Machine-learned estimates follow: all values approximate what the named method would give, and none is a calculation or measurement. Some random noise has been added.

The entry for a substitutional B atom at the Si(001) face beneath a layer of LaSn3 (remark: an idealized interface) records the surrogate r2SCAN segregation energy per dopant atom as -0.59 eV.
The predicted interfacial segregation energy (energy at the preferred interface site, taking the semiconductor interior as zero) for a single Co interstitial at the VRh3/Si(111) interface (remark: an idealized interface), using surrogate r2SCAN, is about -2.2 eV.
Going by surrogate r2SCAN, the interface segregation energy (referenced to the dopant inside the semiconductor, negative if the best interface site attracts it) for an interface between Au and Si(110) containing an interstitial Cl atom (remark: an idealized interface) should be -2.4 eV.
Here the energy of segregation (dopant at the optimal interface site minus dopant in the semiconductor) for Ca5Si3 on Ge(111) with the In_Ge substitutional defect at the interface (remark: an idealized interface) is given by surrogate r2SCAN as -0.5 eV.
The segregation energy (final minus initial energy as the dopant leaves the semiconductor interior for the best interface site) that surrogate r2SCAN assigns to an interstitial Hf atom at the SiGe(001) face beneath a layer of Re (hcp) (remark: an idealized interface) is -3.9 eV.
The surrogate r2SCAN number for the interfacial segregation energy (energy at the preferred interface site, taking the semiconductor interior as zero) of C at an interstitial site located at the SiGe(001)/amorphous Nb0.9Ti0.1O2.45 boundary (remark: an idealized interface; a learned potential made the glass) is -2.6 eV.
This section concerns In occupying one Si site at the interface of Si(110) with an overlayer of HfW2 (remark: an idealized interface), whose bulk-to-interface transfer energy (dopant energy at the best interface site minus that in the semiconductor) in surrogate r2SCAN is -1.4 eV.
For amorphous Al0.6Ti0.4O1.7 on Si(001) with an extra S atom between lattice sites at the interface (remark: an idealized interface; a learned potential made the glass), the surrogate r2SCAN energy of segregation (dopant at the optimal interface site minus dopant in the semiconductor) is -1.7 eV.
In this work, the bulk-to-interface segregation energy for substitutional As at the plane of contact between Ti2Pd3 and Si(001) (remark: an idealized interface) at the surrogate r2SCAN level is about -1.24 eV.
The entry for an interface between BaSi and Si(001) containing a single Cl interstitial (remark: an idealized interface) records the surrogate r2SCAN energy of segregation (dopant at the optimal interface site minus dopant in the semiconductor) as -3.9 eV.
If surrogate r2SCAN is used for an extra Ni atom between lattice sites placed at the Zr-on-Si(111) interface (remark: an idealized interface), the resulting dopant segregation energy is -1.9 eV.
The surrogate r2SCAN prediction for the solute segregation energy (energy with the dopant at its preferred interface site less that with it in the semiconductor) of an interface between Y5Si3 and Ge(001) containing interstitial O (remark: an idealized interface) is -4.5 eV.
Surrogate r2SCAN puts the energy of segregation (dopant at the optimal interface site minus dopant in the semiconductor) for a single Na interstitial at the interface between YNi and Si(001) (remark: an idealized interface) at -1.1 eV.
Question: For the Sr5Si3/SiGe(001) interface with B on the Si sublattice (remark: an idealized interface), what is the interfacial dopant segregation energy in surrogate r2SCAN? Answer: -1.0 eV.
If you need the segregation energy per atom (most stable interface position minus a position inside the semiconductor) for Ga at a site normally held by Si at the buried interface of Ni3Ge (Cu3Au type)-covered Si(110) (remark: an idealized interface), surrogate r2SCAN gives about -0.60 eV.
In this work, the segregation energy (best interface site versus semiconductor bulk, negative values favour pile-up) for a single Zr interstitial where PtGe meets Si(001) (remark: an idealized interface) at the surrogate r2SCAN level is -2.9 eV.
Going by surrogate r2SCAN, the dopant segregation energy (best interface site relative to the semiconductor interior, negative if the interface is preferred) for an extra C atom between lattice sites placed at the CuS2 (relaxed from COD 9000742)-on-Si(001) interface (remark: an idealized interface) should be -1.2 eV.
